Surrogate-model predictions

Within ML-HSE, the vacancy-C pair (V_O–Cᵢ) in monoclinic ZrO₂ is found to have a binding energy for V_O•• + Cᵢ•••• → (V_O–Cᵢ)•••••• (positive if bound) of -1.08 eV.
Within ML-estimated HSE, the Y-Li pair (Y_Hf–Liᵢ) in m-HfO₂ is found to have a binding energy for Y_Hf′ + Liᵢ× → (Y_Hf–Liᵢ)′ (positive if bound) of 0.17 eV.
Within surrogate HSE, the Zr-Be pair (Zr_Al–Beᵢ) in zinc-blende AlAs (#216) is found to have a binding energy for neutral pair from neutral constituents (positive if bound) of 0.58 eV.
Within surrogate HSE, Sb on C's site next to Sb on C's site in 4H-SiC (P63mc) is found to have a binding energy for Sb_C• + Sb_C• → (Sb_C–Sb_C)•• (positive if bound) of -0.74 eV.
Within surrogate HSE, C on Se's site next to interstitial N in zinc-blende ZnSe (F-43m) is found to have a binding energy for C_Se× + Nᵢ• → (C_Se–Nᵢ)• (positive if bound) of 2.43 eV.
Within ML-predicted HSE, the F-Na pair (Fᵢ–Naᵢ) in diamond cubic Si (#227) is found to have a binding energy for neutral pair from neutral constituents (positive if bound) of 1.5 eV.
Y on Hf's site next to interstitial F in HfSiO4 (I41/amd) was studied in ML-HSE, where its binding energy for Y_Hf′ + Fᵢ× → (Y_Hf–Fᵢ)′ (positive if bound) equals 0.43 eV.
Within ML-estimated HSE, Ga on Al's site next to Nb on Al's site in wurtzite AlN (P63mc) is found to have a binding energy for Ga_Al× + Nb_Al• → (Ga_Al–Nb_Al)• (positive if bound) of 0.03 eV.